Output of a DFT surrogate for possibly hypothetical materials (not simulated directly):

| crystal | functional | remark | band offset VBM(AgSbO₃) − VBM(KTaO₃) [eV] |
|---|---|---|---|
| AgSbO₃/KTaO₃ heterojunction, pseudomorphic on K₀.₅Ag₀.₅Ta₀.₂₅Nb₀.₇₅O₃(001) | an ML model of a dielectric-dependent hybrid + spin-orbit coupling | this method failed a lab check | 0.8 |